Estimated by a model fitted to DFT

{"formula": "lanthanum disilicate (001)/calcium zirconate (010) interface", "xc": "ML-predicted r2SCAN+rVV10", "interfacial work of separation [J m⁻²]": 1.3}